Machine-learning estimates, not calculations

According to ML-r2SCAN, Ar_i [0] in wurtzite AlN has a migration enthalpy of 1.14 eV.

According to estimated HSE06, a Cu interstitial beside an O vacancy in alpha-Al2O3 has a binding energy (positive if they attract) (v_O(-2) + Cu_i(-1) → v_O–Cu_i(-3)) of 2.46 eV.

According to ML-predicted HSE06, the Ga_P-H_i pair in zinc-blende InP has a binding energy with pair and constituents neutral of 1.63 eV.

According to ML-HSE06, Na on the Ga sublattice immediately neighbouring Ba on the Ga sublattice in β-Ga2O3 has a binding energy (positive if they attract) (Ba_Ga(+1) + Na_Ga(0) → Ba_Ga–Na_Ga(+1)) of 1.86 eV.

According to ML-HSE06, the nearest-neighbour configuration of Be at a site normally held by C and an extra Cu atom between lattice sites in diamond has a pair binding energy (Be_C(0) + Cu_i(+1) → Be_C–Cu_i(+1)) of 2.66 eV.

At the ML-estimated HSE06 level, a complex of the Li_Zr substitutional defect and S substituting for O at nearest-neighbour separation in monoclinic ZrO2 shows a binding energy for all-neutral constituents of 4.03 eV.

According to estimated HSE06, a complex of an I_O substitution and substitutional Zr on the Hf sublattice in monoclinic HfO2 (remark: shallow levels aren't counted) has a thermodynamic charge transition level (-1/-2) from the valence band of 5.53 eV.

At the ML-estimated HSE06 level, a Na_Hf substitution paired with a missing Zr atom in Hf0.5Zr0.5O2 in hafnia's polar orthorhombic form, with Hf and Zr in alternate (001) planes shows a binding energy for Na_Hf(0) + v_Zr(0) → Na_Hf–v_Zr(0) of 1.46 eV.

At the ML-estimated HSE06 level, K on Al's site next to interstitial As in zinc-blende AlAs (remark: shallow levels aren't counted) shows a ε(+2/+1) above the valence band maximum of 0.03 eV.

At the surrogate HSE06 level, the Si_Zn-V_Ga pair in InGaZnO4 (P2/m) (an ordered alloy) (remark: shallow levels aren't counted) shows a 0/-1 thermodynamic level (from VBM) of 1.2 eV.

At the ML-estimated HSE06 level, a vacant N site directly beside a single Mg atom replacing Si in orthorhombic Si2N2O shows a complex binding energy for total charge +2 of 2.87 eV.

According to ML-estimated HSE06, aluminum on the cadmium site next to a Ni_i interstitial in zinc-blende CdTe (F-43m) has a E_B (neutral) of 0.11 eV.

According to ML-estimated HSE06, the P-on-O substitution directly beside Li at a site normally held by Si in α-quartz SiO2 (remark: shallow levels aren't counted) has a -3/-4 charge-state transition energy above the VBM of 6.65 eV.

According to ML-predicted HSE06, a complex of As substituting for Ce and a Cr_i interstitial in fluorite CeO2 has a defect-pair binding energy for As_Ce(+1) + Cr_i(+4) → As_Ce–Cr_i(+5) of 0.55 eV.

At the ML-estimated HSE06 level, the Na interstitial immediately neighbouring Ba occupying one Sn site in rutile SnO2 (P42/mnm) shows a binding energy of the pair in charge state +1 of 0.5 eV.

According to surrogate HSE06, a potassium atom at an interstitial site beside substitutional lithium on the gallium sublattice in wurtzite GaN (remark: shallow levels aren't counted) has a transition level above valence band (0/-1) of 0.67 eV.